Calculated results with some random noise added

4H-SiC, B–O complex (B$_{\mathrm{C}}$–O$_{\mathrm{C}}$) by approximate HSE06 hybrid DFT -> binding energy (positive if they attract) (Fermi level at the conduction band's bottom) 0.53 eV
monoclinic ZrO2 (space group P21/c), Cl on O's site next to Ga on Zr's site by approximate HSE06 hybrid DFT (remark: the host may rearrange around Cl_O–Ga_Zr(+4); the host may rearrange around Cl_O(+3); the host may rearrange around Ga_Zr(+2)) -> binding energy (positive if they attract) (Fermi level at the host's own trapped hole's level) 2.23 eV
hexagonal La2O3 (space group P-3m1), Zr on La's site next to interstitial O by approximate HSE06 hybrid DFT -> binding energy (positive if they attract) (Zr_La(+1) + O_i(+1) → Zr_La–O_i(+2)) 0.25 eV
ZnO, vacancy–vacancy complex (V$_{\mathrm{O}}$–V$_{\mathrm{O}}$) by approximate HSE06 hybrid DFT -> binding energy (positive if they attract) (v_O(0) + v_O(0) → v_O–v_O(0)) 0.11 eV
GaN, Ca–Sc complex (Ca$_{\mathrm{Ga}}$–Sc$_{\mathrm{Ga}}$) by approximate HSE06 hybrid DFT -> binding energy (positive if they attract) (between neutral defects) -0.5 eV
monoclinic Ga$_2$O$_3$, In–Zr complex (In$_{\mathrm{Ga}}$–Zr$_{\mathrm{Ga}}$) by approximate HSE06 hybrid DFT -> binding energy (positive if they attract) (In_Ga(0) + Zr_Ga(+1) → In_Ga–Zr_Ga(+1)) -0.21 eV
zinc-blende GaP (space group F-43m), vacancy of Ga next to a vacancy of P by approximate HSE06 hybrid DFT (remark: v_Ga can rearrange into a lower defect; v_P can rearrange into a lower defect) -> binding energy (positive if they attract) (Fermi level at mid-gap) 2.63 eV
alpha-SnO (space group P4/nmm), K–N complex (K$_{\mathrm{Sn}}$–N$_{\mathrm{O}}$) by approximate HSE06 hybrid DFT -> binding energy (positive if they attract) (K_Sn(-1) + N_O(-1) → K_Sn–N_O(-2)) -0.65 eV